According to ML-HSE06+SOC, Al0.9375Ga0.0625As0.5625P0.4375/Hg0.3125Cd0.0625Mg0.625S on GaAs(001) (remark: this method failed a lab check) has a hole barrier from the first layer into the second of 1.08 eV. At the ML-HSE06+SOC level, the MgSe₁₋ₓTeₓ (x = 0.1875)/HgₓCd₁₋ₓSe (x = 0.1875) heterojunction on Ge(110) (remark: this method failed a lab check) shows a hole barrier from the first layer into the second of -0.50 eV.